Machine-learning estimates, not calculations

monoclinic HfO2, Co interstitial paired with interstitial H
functional: ML-estimated HSE06
binding energy (positive if they attract) (Co_i(+3) + H_i(+1) → Co_i–H_i(+4)): -0.49 eV

wurtzite BeO, nearest-neighbor pair of a V_O vacancy and Ta substituting for Be
functional: ML-predicted HSE06
energy lowering upon pairing, Ta_Be(+2) + v_O(+1) → Ta_Be–v_O(+3): 1.39 eV

α-quartz SiO2, Be substituting for Si next to the H_i defect
functional: ML-estimated HSE06
binding energy (positive if they attract) (Fermi level at the valence band's top): 0.94 eV

SnO2, Cd on Sn moving with a neighbouring V_Sn, q = -6, rutile
functional: surrogate HSE06
hopping barrier for long-range diffusion: 2.14 eV

4H-SiC, Al occupying one C site adjacent to the O_C substitutional defect
functional: ML-estimated HSE06
binding energy with the Fermi level at the valence band's top: -0.39 eV

β-Si3N4, Au atom at an interstitial site, q = 0
functional: ML-predicted HSE06
hopping barrier for long-range diffusion: 0.26 eV

α-Al2O3, As on the Al sublattice next to the Be-on-Al substitution
functional: estimated HSE06
remark: shallow levels aren't counted
+2/+1 level below the conduction band minimum: 7.76 eV

hafnon, HfSiO4, interstitial Ru atoms with charge 0
functional: ML-HSE06
migration enthalpy: 0.98 eV

quartz-type GeO2, Zr-on-Ge substitution and one N atom in an interstitial position side by side
functional: ML-predicted HSE06
remark: shallow levels aren't counted
E_C − ε(-1/-2): 0.49 eV

Hf0.5Zr0.5O2 in hafnia's polar orthorhombic form, with Hf and Zr in alternate (001) planes, complex of Si at an O site and an extra, interstitial H atom
functional: ML-predicted HSE06
binding energy at E_F = the conduction band's bottom: 0.36 eV

anatase TiO2, Mn_Ti-O_i complex
functional: surrogate HSE06
binding energy of the +4 complex: -0.27 eV

zircon, ZrSiO4, Fe on Zr's site next to Ga on Si's site
functional: ML-predicted HSE06
remark: shallow levels aren't counted
transition level above valence band (+1/0): 0.63 eV